Formula  Symmetry  Theory  Remark  Estimated band gap [eV]
CsK₂RbH₄  Cmcm, orthorhombic  ML-r2SCAN  -  3.35
AgMgIn₃SbO₄  C2, monoclinic  ML-r2SCAN+rVV10  -  0.00
Zn4Ga4Bi3Pd3  Immm  ML-r2SCAN  -  0.00
DyMg2GaCuNi16  Pnma  ML-r2SCAN  4f levels left out  0.00
Co₂MnSe₄  C2/m, monoclinic  ML-r2SCAN+rVV10  -  0.00
Ag2CuSbS4  I-42m  ML-r2SCAN+rVV10  -  0.03
CaLaHgNbO₆  P2₁, monoclinic  ML-r2SCAN+U  -  3.01
CsTi₂₄O₆N₂₁  Cm, monoclinic  ML-r2SCAN  -  0.00
Hf₂Ru  P-3m1, trigonal  ML-r2SCAN  -  0.00
Sr3InAsP2  Cmce  ML-r2SCAN  -  1.02
FeW₂₃N₄₈  C222, orthorhombic  ML-r2SCAN  -  0.10
Rb₅SmScCu₅O₈  Pmma, orthorhombic  ML-r2SCAN  4f levels left out  1.97
ErNi₆Pt₂₄Pb  P4/mmm, tetragonal  ML-r2SCAN  4f levels left out  0.00
Ni₂SnAs  Pmmn, orthorhombic  ML-r2SCAN  -  0.00
Cs₂KTlF₆  Fm-3m, cubic  ML-r2SCANh  -  5.69
Cu₉Br₂Cl₄O₆  P2₁, monoclinic  ML-r2SCAN+rVV10  -  0.46